# ML estimates (not simulated directly)

With ML-r²SCAN, we obtain for BaTi3C2N2 [R-3m] a bulk elastic modulus of 195 GPa.